Approximate values: calculated results with some random noise added.

If approximate r2SCAN meta-GGA is used for sulfur substituting for carbon in 4H-silicon carbide, the resulting E(+1/+2) - E_VBM is 2.1 eV.
The approximate HSE06 hybrid DFT result for the E(0/+1) - E_VBM of the complex formed by a native nitrogen interstitial and gallium substituting for aluminum in aluminum nitride is about 3.1 eV.
Approximate HSE06 hybrid DFT | Al on Ga's site next to interstitial O in β-Ga2O3 (C2/m) | E(0/+1) - E_VBM | 1.08 eV
For the E(0/+1) - E_VBM for the complex formed by magnesium substituting for indium and germanium substituting for indium in bixbyite indium(III) oxide, the approximate r2SCAN meta-GGA value is about 0.0 eV.
Question: For the complex formed by hydrogen in an interstitial position and nitrogen substituting for oxygen in β-gallium(III) oxide (C2/m) (remark: N_O–H_i(+5) may not be converged), what is the E(+3/+5) - E_VBM in approximate HSE06 hybrid DFT? Answer: about 0.98 eV.
In this work, the E(+1/+2) - E_VBM for Sr on Hf's site next to Y on Hf's site in HfZrO4 (Pc, an ordered alloy) (remark: the host may rearrange around Sr_Hf–Y_Hf(+2); the host may rearrange around Sr_Hf–Y_Hf(+1)) at the approximate PBE0 level is 1.0 eV.
Entry for N on O's site next to Ti on Mg's site in MgO (Fm-3m): approximate PBE0 E(0/+1) - E_VBM = 4.36 eV.
The entry for the complex formed by a tungsten vacancy and chlorine substituting for sulfur in tungstenite (tungsten disulphide) (P6_3/mmc) records the approximate HSE06 hybrid DFT E(−1/0) - E_VBM as -0.03 eV.
The approximate HSE06 hybrid DFT prediction for the E(−1/0) - E_VBM of the complex formed by hydrogen in an interstitial position and tantalum substituting for molybdenum in 2H-molybdenum disulphide (P6_3/mmc) is about 0.92 eV.
